# Approximate values from a learned model for known or invented materials (not simulated directly)

crystal; functional; remark; Schottky barrier to the conduction band [eV]
CuGa2 on AlN(10-10); ML-r2SCAN with HSE06 band edges; this method failed a lab check; 2.6
TiAl/β-Ga2O3 (100) Schottky contact; ML-r2SCAN with HSE06 band edges; this method failed a lab check; 0.0
Hf2Ni/CdSe (10-10) Schottky contact; ML-r2SCAN with HSE06 band edges; this method failed a lab check; -0.3
V3Pt/AlN (0001) Schottky contact; ML-r2SCAN with HSE06 band edges; this method failed a lab check; 2.6
Rh2Sn on Si(001), with segregated Ag; ML-r2SCAN with HSE06 band edges; this method failed a lab check; 0.6
Yb3Ge5/Si (001) Schottky contact; ML-r2SCAN with HSE06 band edges; this method failed a lab check; 0.2
Ir2Si/SiGe (110) Schottky contact; ML-r2SCAN with HSE06 band edges; this method failed a lab check; 0.8
LaRh3/ZnO (0001) Schottky contact; ML-r2SCAN with HSE06 band edges; this method failed a lab check; -0.5